Machine-learning estimates, not calculations

Ru2B3(10-11) deposited on TlBr(110) was studied in ML-r2SCAN+rVV10 (remark: this method failed a lab check: work of separation), where its interface separation energy equals 0.82 J m⁻².
Within ML-r2SCAN+rVV10, the La(001)/aluminium diboride-type YB2(10−11) interface (remark: this method has passed no lab check, and failed one on pairs that react) is found to have a work of interfacial separation per unit area of 2.1 J m⁻².
NbP(103) deposited on Pd4Se(100) was studied in ML-r2SCAN+rVV10, where its interface separation energy equals 3.31 J m⁻².
Within ML-r2SCAN+rVV10, I-42m V3S(100) on Cmcm YGe(010) is found to have an interface separation energy of 2.66 J m⁻².
the Mg(0001)/niobium monoxide-type NbO(110) interface was studied in ML-r2SCAN+rVV10 (remark: this method has passed no lab check, and failed one on pairs that react), where its work of interfacial separation per unit area equals 1.99 J m⁻².
WC(11-20) deposited on Mo5Ge3(101) was studied in ML-r2SCAN+rVV10, where its interface separation energy equals 5.17 J m⁻².
P4/mmm MnPd(110) on Cc Cu2GeSe3(010) was studied in ML-r2SCAN+rVV10 (remark: this method failed a lab check: work of separation), where its interface separation energy equals 1.81 J m⁻².
Within ML-r2SCAN+rVV10, SrBi2O4(100) deposited on RbLaS2(10-14) is found to have an interface separation energy of 0.37 J m⁻².
Within ML-r2SCAN+rVV10, I41md NbAs(001) on I4/mmm Mn2Au(001) is found to have an interface separation energy of 4.65 J m⁻².
Pm-3m TiRu(110) on P-43m Cu3VS4(110) was studied in ML-r2SCAN+rVV10 (remark: this method failed a lab check: work of separation), where its interface separation energy equals 2.21 J m⁻².
Within ML-r2SCAN+rVV10, cubic TaN(100) deposited on PtS2(0001) (remark: this method failed a lab check: work of separation) is found to have an interface separation energy of 1.62 J m⁻².
R-3m Sr2NBr(0001) on Cmcm BaPdS2(010) was studied in ML-r2SCAN+rVV10, where its interface separation energy equals 0.33 J m⁻².
Within ML-r2SCAN+rVV10, Ti3AlC2(0001) deposited on CdCl2(0001) (remark: this method failed a lab check: work of separation) is found to have an interface separation energy of 2.09 J m⁻².
P63/mmc Mo2GaC(0001) on Pm-3m Ti3AlC(111) was studied in ML-r2SCAN+rVV10, where its interface separation energy equals 6.11 J m⁻².
Within ML-r2SCAN+rVV10, Mo3Si(110) deposited on Rb2O(110) (remark: this method failed a lab check: work of separation) is found to have an interface separation energy of 2.02 J m⁻².
Within ML-r2SCAN+rVV10, Ag3PO4(110) deposited on ZnAl2O4(110) is found to have an interface separation energy of 1.38 J m⁻².
Within ML-r2SCAN+rVV10, RuAl(111) deposited on BeO(11-20) (remark: this method failed a lab check: work of separation) is found to have an interface separation energy of 1.12 J m⁻².
Within ML-r2SCAN+rVV10, BaAg5(11-21) deposited on LaN(100) (remark: this method failed a lab check: work of separation) is found to have an interface separation energy of 1.09 J m⁻².
GdVO4(100) deposited on Rb2SnCl6(111) was studied in ML-r2SCAN+rVV10, where its interface separation energy equals 0.49 J m⁻².
P-3m1 Li2CeP2(0001) on P-3m1 SrMg2Sb2(0001) was studied in ML-r2SCAN+rVV10, where its interface separation energy equals 0.64 J m⁻².
fcc Co(110) deposited on RbCl(100) was studied in ML-r2SCAN+rVV10 (remark: this method failed a lab check: work of separation), where its interface separation energy equals 0.42 J m⁻².
Within ML-r2SCAN+rVV10, YSi(010) deposited on NbAs(001) is found to have an interface separation energy of 2.63 J m⁻².
Within ML-r2SCAN+rVV10, Ni2In3(0001) deposited on rhombohedral MoS2(0001) (remark: this method failed a lab check: work of separation) is found to have an interface separation energy of 0.5 J m⁻².
Within ML-r2SCAN+rVV10, CuAl2(211) deposited on RbErS2(10-14) (remark: this method failed a lab check: work of separation) is found to have an interface separation energy of 0.88 J m⁻².
Within ML-r2SCAN+rVV10, Mo3B2(100) deposited on Pt2Ge3(100) is found to have an interface separation energy of 3.88 J m⁻².
PdGa(111) deposited on Fe(111) was studied in ML-r2SCAN+rVV10, where its interface separation energy equals 3.97 J m⁻².
Within ML-r2SCAN+rVV10, Fm-3m Ir2P(100) on Im-3m W(100) is found to have an interface separation energy of 6.27 J m⁻².
Within ML-r2SCAN+rVV10, Be(0001) deposited on Nb2B3(010) is found to have an interface separation energy of 3.89 J m⁻².
InGaP2(100) [zincblende (110)] deposited on LaCuOS(102) was studied in ML-r2SCAN+rVV10, where its interface separation energy equals 0.88 J m⁻².
Fm-3m Co2MnSi(111) on P-1 Bi4O7(010) was studied in ML-r2SCAN+rVV10 (remark: this method failed a lab check: work of separation), where its interface separation energy equals 2.59 J m⁻².
Within ML-r2SCAN+rVV10, TbHg(111) deposited on rhombohedral Ga2O3(0001) (remark: this method failed a lab check: work of separation) is found to have an interface separation energy of 3.36 J m⁻².
Within ML-r2SCAN+rVV10, Fm-3m Ir(111) on Fm-3m CoSi2(111) is found to have an interface separation energy of 4.54 J m⁻².